Machine-learning estimates, not calculations

| crystal | theory | work per unit area to separate the interface into two free surfaces [J/m2] |
|---|---|---|
| Pt5Se4(001) on a Rh(111) substrate | ML-r2SCAN+rVV10 | 2.29 |
| Pc Ag2ZnSiO4(010) on R3m GeTe(11-20) | ML-r2SCAN+rVV10 | 0.97 |